# Machine-learning estimates for real and hypothetical materials

Q: What does ML-DFT-r2SCAN give for trigonal Ta-W-Cr compound Ta3WCr8 (P3m1, trigonal)?
A: The solar absorptance at zero transmittance is 38 %.

Q: What does ML-DFT-r2SCAN give for hexagonal Zr-Co-Pt-Zn compound Zr3Co2PtZn3 (P-62m, hexagonal)?
A: The ε1 at 633 nm is 8.